In0.4375Al0.4375Ga0.125As0.25P0.75/AlxGa1−xSb (x = 0.3125) heterojunction grown on InP(001) | ML-HSE06 with spin–orbit coupling (remark: this method failed a lab check) | conduction band offset ΔEc (positive if lower in In0.4375Al0.4375Ga0.125As0.25P0.75) 0.25 eV
monoclinic KDyFeWO6 in P21, No. 4 | ML-r²SCAN+U and HSE06 | high-frequency dielectric constant 4.30
amorphous Ta–Te–Se (10 at.% Ta, 75 at.% Te and 15 at.% Se) | ML-r²SCAN+rVV10 (remark: a learned potential made the glass) | formation energy relative to the pure elements -0.04 eV atom⁻¹
TiMn2BeGeO8 in P63 | ML-r²SCAN+U | valence-band hole effective mass 4.0 mₑ
orthorhombic Ba2ZnSb2 in Ibam, No. 72, Sb-on-Ba antisite defect, growth conditions giving the lowest defect formation energy | ML-r²SCAN with HSE06 band edges (remark: further charges may be stable) | midgap formation energy 1.69 eV
monoclinic LuAs3O9 in Cc, No. 9 | ML-r2SCAN | high-frequency dielectric constant 2.81
tetragonal Cu12AuGa3 in P4/mmm, No. 123 | ML-r2SCAN | average linear thermal expansion coefficient at 300 K 16.3 ×10⁻⁶ K⁻¹
trigonal Ru2BeO in P3m1, No. 156 | ML-r2SCAN | ωp 5.72 eV